# Properties predicted by machine learning for materials that may not exist (not calculations)

At the ML-DFT-PBEsol level, cubic Zn₇Se (Fm3̄m) shows an estimated band gap of 0.0 eV.

At the ML-r2SCAN+rVV10 level, the Rh(110)–1L PtS₂ interface shows an unrelaxed work of adhesion of 2.3 J/m².

At the ML-r2SCAN+rVV10 level, amorphous Zr38Hf36Si17Sr9 oxynitride with 7% N (remark: a learned potential made the glass) shows a Young's modulus of elasticity of 119 GPa.

According to ML-DFT-r2SCAN, tetragonal La₂NbO₅ (P4₂/m) has a static dielectric constant κ of 21.

According to ML-DFT-r2SCAN, the (112̄3) facet of rhombohedral Ta₁₂N₁₃ (R3̄) has an electron work function of 3.8 eV.

According to ML-DFT-r2SCAN, orthorhombic CaHf₃Al₁₃Cu₃ (Amm2) has an estimated band gap of 0.0 eV.

According to ML-HSE06+SOC, the In₀.₈₁₂₅Ga₀.₁₈₇₅As/Hg₀.₃₇₅Zn₀.₆₂₅S₀.₅Te₀.₅ heterojunction on a (001) GaSb substrate (remark: this method failed a lab check) has a valence band offset Ev(In₀.₈₁₂₅Ga₀.₁₈₇₅As) − Ev(Hg₀.₃₇₅Zn₀.₆₂₅S₀.₅Te₀.₅) of 0.2 eV.

At the ML-DFT-r2SCAN level, Pb₃Co/HfSiO₄ (remark: a learned potential made the glass) shows an unrelaxed W_sep of 0.2 J/m².

According to ML-RPBE, the (201) facet of tetragonal BaPt₃Au (P4/nmm) has a H adsorption energy (RPBE) of -0.6 eV.

At the ML-HSE06+SOC level, the Al₀.₁₂₅Ga₀.₈₇₅As₀.₅P₀.₅/GaAs₀.₉₃₇₅P₀.₀₆₂₅ heterojunction on a (001) GaAs substrate (remark: this method failed a lab check) shows a valence band offset Ev(Al₀.₁₂₅Ga₀.₈₇₅As₀.₅P₀.₅) − Ev(GaAs₀.₉₃₇₅P₀.₀₆₂₅) of -0.2 eV.

According to ML-DFT-r2SCAN, Rb7HfTa7TcO25 (Pm) has a bulk modulus K of 170 GPa.

According to ML-DFT-r2SCAN, the (100) facet of tetragonal YCoPt (P4₂/mmc) has an electron work function of 3.5 eV.

At the ML-r2SCAN+rVV10 level, monoclinic CsLa₄InTe₄ (P2/m) shows a modulus of rigidity of 20 GPa.

According to ML-DFT-r2SCAN, tetragonal VFe₂Pt₃ (P4/mmm) has a bulk modulus K of 219 GPa.

At the ML-DFT-r2SCAN level, monoclinic Y₂Be₂O₅ (C2/c) shows an estimated band gap of 5.1 eV.

According to ML-r2SCAN+rVV10, the (112) surface of ZrPbO4 (I41/amd) has an ionization energy of 7.2 eV.